Approximate values from a learned model for real and hypothetical materials.

[ML-r2SCAN+rVV10] BGe4 (P3_121, #152): B_0 = 86 GPa